Predictions of a model fitted to DFT for real and hypothetical materials.

BaRa₂Sr₃P₄ (P3̄m1, #164) by ML-r2SCAN+rVV10 shifted to the HSE06 gap -> estimated offset of the absorption onset above the band gap 0.328 eV
silver(I) selenide (Ama2, #40) by ML-r2SCAN shifted to the HSE06 gap -> estimated offset of the absorption onset above the band gap 0.224 eV
K₃ErTa₆Te₄O₂₆ (Cc, #9) by ML-r2SCAN shifted to the HSE06 gap (remark: 4f levels left out) -> estimated offset of the absorption onset above the band gap 0.282 eV
TlAg₂GaF₆ (R3̄, #148) by ML-r2SCAN shifted to the HSE06 gap -> estimated offset of the absorption onset above the band gap 0.181 eV
K₂Ga₂Te₃ (P1, #1) by ML-r2SCAN+rVV10 shifted to the HSE06 gap -> estimated offset of the absorption onset above the band gap 0.171 eV
Ca₂H₃Cl (C2/m, #12) by ML-r2SCAN shifted to the HSE06 gap+SOC -> estimated offset of the absorption onset above the band gap 0.400 eV
SnGeSe₃S (P1̄, #2) by ML-r2SCAN+rVV10 shifted to the HSE06 gap -> estimated offset of the absorption onset above the band gap 0.322 eV
Ca3Mg3Te2O12 (R3) by ML-r2SCAN+rVV10 shifted to the HSE06 gap -> estimated offset of the absorption onset above the band gap 0.333 eV
Si₁₁H₈O₄ (P1̄, #2) by ML-r2SCAN+rVV10 shifted to the HSE06 gap -> estimated offset of the absorption onset above the band gap 0.171 eV
Si₄H₆FO₆Tb (C2/m, #12) by ML-r2SCAN+rVV10 shifted to the HSE06 gap (remark: 4f levels left out) -> estimated offset of the absorption onset above the band gap 0.326 eV
K₄Gd₄Hf₂I₁₂O₄₁ (P1̄, #2) by ML-r2SCAN shifted to the HSE06 gap -> estimated offset of the absorption onset above the band gap 0.127 eV
barium thioaluminate (P4/nbm, #125) by ML-r2SCAN+rVV10 shifted to the HSE06 gap -> estimated offset of the absorption onset above the band gap 0.495 eV
RuSn(BSe₃)₂ (P1̄, #2) by ML-r2SCAN+U shifted to the HSE06 gap -> estimated offset of the absorption onset above the band gap 0.242 eV
FeH₃Ti₄NbO₄ (Cc, #9) by ML-r2SCAN+rVV10 shifted to the HSE06 gap -> estimated offset of the absorption onset above the band gap 0.186 eV
YLaBr₆ (C2, #5) by ML-r2SCAN+rVV10 shifted to the HSE06 gap -> estimated offset of the absorption onset above the band gap 0.183 eV
C₁₁H₁₅TlO₃ (P1̄, #2) by ML-r2SCAN+rVV10 shifted to the HSE06 gap -> estimated offset of the absorption onset above the band gap 0.093 eV
Zn2SnO4(TeO3) (P21) by ML-r2SCAN shifted to the HSE06 gap -> estimated offset of the absorption onset above the band gap 0.442 eV
CuMgF₅ (C2/c, #15) by ML-r2SCAN+U shifted to the HSE06 gap -> estimated offset of the absorption onset above the band gap 0.105 eV
YSiO₃F (P6̄2c, #190) by ML-r2SCAN shifted to the HSE06 gap -> estimated offset of the absorption onset above the band gap 0.538 eV
SB₃N₄ (Cm, #8) by ML-r2SCAN shifted to the HSE06 gap -> estimated offset of the absorption onset above the band gap 0.486 eV
W₂TeS₃ (P3m1, #156) by ML-r2SCAN+rVV10 shifted to the HSE06 gap -> estimated offset of the absorption onset above the band gap 1.007 eV
Li₆CoF₈ (Fm3̄m, #225) by ML-r2SCAN+U shifted to the HSE06 gap -> estimated offset of the absorption onset above the band gap 1.922 eV
Ca₅Te₃As₅Se₂ (Pnma, #62) by ML-r2SCAN+rVV10 shifted to the HSE06 gap -> estimated offset of the absorption onset above the band gap 0.444 eV
Bi₂IrO₄Cl (C2/m, #12) by ML-r2SCAN+rVV10 shifted to the HSE06 gap -> estimated offset of the absorption onset above the band gap 0.558 eV